Estimates, from a fitted model

ML-estimated elastic constant C12 [GPa]
F2 = 3.57
GaVO4 = 93
Pr3Gd2Nb3In2O18 = 103
VC0.8497N0.0263 = 125
Fe1.11Ni2.89 = 149
V2Ni3Ru2O12 = 89
Tb2Mn2S7 = 40.7
YbMg1.17Ga0.83 = 22.7
Ti4B4WO17 = 69
V2Rh4Se6O29 = 32.4
Rb2SeBr6 = 11.9
Nb0.1Mo0.9 = 156
Mn0.7Ni0.3Al2O4 = 167
Ti3Sb7 = 42.0
MnY2O4 = 114
NbB12 = 139
potassium lutetium tetrafluoride = 31.2
CuH2 = 51
Sr3Al2Ge3O12 = 82
Fe0.27Co0.73 = 155
Y1.5MnAl0.5O4.15 = 116
Mo3Sb3.8Te3.2 = 60
Er3NiGe2Rh3 [P-62m, #189] = 97
Co0.73Ag0.27 = 124
Mo5SiC0.75B1.25 = 188
Al4Ga6Sb9As = 39.1
V2NO5 = 61
Ta0.9W0.1 = 160
Sc0.5Y0.5I3 = 7.4
MnLa2O4 = 106
Mo3Sb5.19Te1.81 [Im-3m] = 73